Estimated by a model fitted to DFT

surrogate HSE06 gives the H interstitial next to Sr at a site normally held by C in 4H-SiC a binding energy (attraction positive) for Sr_C(0) + H_i(-1) → Sr_C–H_i(-1) of 2.23 eV.
estimated HSE06 gives a Te atom occupying an O site next to an extra, interstitial O atom in polar orthorhombic HfO2 (remark: shallow levels aren't counted) a thermodynamic 0/-2 level above the valence band of 2.78 eV.
ML-predicted HSE06 gives one Ca atom in place of a host Sn atom paired with the H interstitial at nearest-neighbour distance in rutile SnO2 a pair binding energy at total charge +1 of 0.83 eV.
ML-HSE06 gives Ta occupying one Al site in the first coordination shell of a single H interstitial in zinc-blende AlAs (remark: shallow levels aren't counted) a +1/0 charge-state transition energy above the VBM of 1.41 eV.
ML-predicted HSE06 gives interstitial Co beside Cd at a B site in bulk hexagonal BN (remark: shallow levels aren't counted) a ε(+1/0) referenced to the valence band edge of 2.36 eV.
estimated HSE06 predicts that a nearest-neighbor pair of a K interstitial and Li replacing an Al atom in theta-Al2O3 [C2/m] has an energy lowering upon pairing, Li_Al(-2) + K_i(+1) → Li_Al–K_i(-1) of 1.77 eV.
surrogate HSE06 predicts that a complex of gallium replacing an aluminum atom and sodium in place of one aluminum atom in wurtzite AlN (remark: shallow levels aren't counted) has a ε(+1/0) above the valence band maximum of 0.48 eV.
estimated HSE06 predicts that the interstitial Zr atom carrying total charge +1 in GaSb [F-43m] (zinc-blende) has a migration barrier of 1.63 eV.